Mg3Pt4Ga2 (C2/m, monoclinic) by ML-r2SCAN meta-GGA => bulk elastic modulus 125 GPa
Sr3LaAs3 (R3c) by ML-r2SCAN meta-GGA => bulk elastic modulus 45.4 GPa
Ti3Mo (Immm) by ML-r2SCAN+rVV10 => bulk elastic modulus 140 GPa
AgSbSSe (Pnma, orthorhombic) by ML-r2SCAN+rVV10 => bulk elastic modulus 37.5 GPa
Al2Re3Hg2C4 (P-3m1, trigonal) by ML-r2SCAN meta-GGA => bulk elastic modulus 163 GPa
V5HgTe2 (I4/mmm, tetragonal) by ML-r2SCAN meta-GGA => bulk elastic modulus 42.6 GPa
ScV3O9 (C2/c, monoclinic) by ML-r2SCAN+U => bulk elastic modulus 31.7 GPa
Mg16Co15PdGe16 (I-42m, tetragonal) by ML-r2SCAN meta-GGA => bulk elastic modulus 90 GPa
Ag3Sc3AlS8 (Amm2, orthorhombic) by ML-r2SCAN+rVV10 => bulk elastic modulus 71 GPa
Ba2AlInSn2 (P1, triclinic) by ML-r2SCAN meta-GGA => bulk elastic modulus 36.0 GPa
Si4GeRuO14 (Immm, orthorhombic) by ML-r2SCAN+rVV10 => bulk elastic modulus 125 GPa
Hf4Nb2Al3C3 (P-6m2, hexagonal) by ML-r2SCAN meta-GGA => bulk elastic modulus 157 GPa
Na2MnS4 (R-3) by ML-r2SCAN+U => bulk elastic modulus 23.8 GPa
V17H15SbO4 (P1, triclinic) by ML-r2SCAN+rVV10 => bulk elastic modulus 110 GPa
Ag2ScF6 (Pnnm) by ML-r2SCAN meta-GGA => bulk elastic modulus 32.2 GPa
Er6Bi (P-31m, trigonal) by ML-r2SCAN meta-GGA => bulk elastic modulus 48.6 GPa
ZrNiPdZn (F-43m, cubic) by ML-r2SCAN+rVV10 => bulk elastic modulus 166 GPa
RhSiTe4 (C2/m, monoclinic) by ML-r2SCAN+rVV10 => bulk elastic modulus 45.2 GPa
NbO(NO3) (Pna2_1, orthorhombic) by ML-r2SCAN+U+rVV10 => bulk elastic modulus 45.6 GPa
Ta3Ni4Ir2 (Immm, orthorhombic) by ML-r2SCAN meta-GGA => bulk elastic modulus 263 GPa
CaLaNiSi (R3m, rhombohedral) by ML-r2SCAN+rVV10 => bulk elastic modulus 35.4 GPa
ordered NiSe0.5Te0.5 (Cmc2_1, orthorhombic) by ML-r2SCAN+rVV10 => bulk elastic modulus 62 GPa
PtYCu4 (Imm2) by ML-r2SCAN meta-GGA => bulk elastic modulus 138 GPa
Nd3O3(BO3) (Cmc21) by ML-r2SCAN meta-GGA => bulk elastic modulus 128 GPa
TlMoO3 (Pm-3m) by ML-r2SCAN meta-GGA => bulk elastic modulus 202 GPa
Ru6AuSi (Fm-3m, cubic) by ML-r2SCAN meta-GGA => bulk elastic modulus 282 GPa
Sr2TeWO6 (I4/m) by ML-r2SCAN meta-GGA => bulk elastic modulus 116 GPa
YMg3Rh (P2_1/m, monoclinic) by ML-r2SCAN meta-GGA => bulk elastic modulus 56 GPa
SrGa8Fe2Rh (P2/m, monoclinic) by ML-r2SCAN meta-GGA => bulk elastic modulus 83 GPa
Ca2Pd2Pt4P (I4/mmm, tetragonal) by ML-r2SCAN+rVV10 => bulk elastic modulus 152 GPa
Zr2CoZn (Amm2, orthorhombic) by ML-r2SCAN meta-GGA => bulk elastic modulus 114 GPa
SrAg2SnS4 (I-42m, tetragonal) by ML-r2SCAN+rVV10 => bulk elastic modulus 50.9 GPa